This document contains no calculations or measurements, only machine-learned estimates of what each named method would give. Some random noise has been added.

Using estimated r2SCAN+rVV10, we find that the work of separation (relaxed, with the impurity staying on whichever surface gives the lower energy) for an interface holding H at 2/3 monolayer coverage between Al3Sc(111) and C49-type TiSi2(010) (remark: this method has passed no lab check, and failed one on pairs that react) is about 1.5 J/m2.
Turning to the Cu(001)/B-ended TaB2(0001) (aluminium diboride structure) junction incorporating 8.3 atoms of C per square nanometre (remark: not checked against measurements), the estimated r2SCAN relaxed film-substrate work of separation amounts to 1.3 J/m2.
The estimated HSE06 number for the pair stabilization energy (energy saved by combining two neutral defects into a neutral complex) of Sc at an interstitial site in the first coordination shell of H substituting for O in anatase TiO2 is 1.7 eV.
The estimated HSE06 number for the interstitial detachment energy (cost of moving the added interstitial far from the cluster, all species neutral) of a single P3V defect in Ge with interstitial Pt attached is 4.2 eV.
With estimated r2SCAN+rVV10, the relaxed work of separation for an overlayer of Au(001) on ZrSiO4(101) (zircon structure) with S at 0.91 monolayer coverage at the buried interface (remark: this method failed a lab check: a work of adhesion's change between two substrates) is 0.6 J/m².
Estimated r2SCAN+rVV10 puts the relaxed separation work (lower of the values for leaving the impurity on the film or on the substrate) for β-NaFeO2-type LiGaO2(010) coated with Rh(111), with H at 0.46 monolayer coverage at the boundary (remark: this method failed a lab check: a work of adhesion's change between two substrates) at 1.3 J/m².
In estimated HSE06, the neutral complex binding energy associated with the V_Si defect next to Ga substituting for Si in ZrSiO4 (I41/amd) is 0.2 eV.
For substitutional Sr directly beside one P atom in place of a host Ge atom in germanium, estimated HSE06 gives the pairing energy (isolated neutral defects minus neutral pair, positive if bound) as about 2.18 eV.
With the estimated HSE06 functional, the neutral binding energy (referenced to the two isolated neutral defects, positive if pairing is favoured) for the 1NN complex of Bi substituting for Zr with the Na_Zr substitutional defect in monoclinic ZrO2 works out to about 3.6 eV.
